# Output of a DFT surrogate for possibly hypothetical materials

| crystal | functional | remark | effective work function [eV] |
|---|---|---|---|
| a-Al2O3 with a crystalline HfTl metal gate, with 4.5 O/nm² at the interface | ML-r²SCAN | a learned potential made the glass; this method failed a lab check | 3.96 |
| a-SiO2 with an Ir3Sb metal gate | ML-r²SCAN | a learned potential made the glass; this method failed a lab check | 4.67 |
| a-ZrO2 with a MoTi metal gate, with 2 O/nm² at the interface | ML-r²SCAN | a learned potential made the glass; this method failed a lab check | 3.79 |
| a-ZrO2 with a crystalline TaFeC2 metal gate, with 7 O/nm² at the interface | ML-r²SCAN | a learned potential made the glass; this method failed a lab check | 4.14 |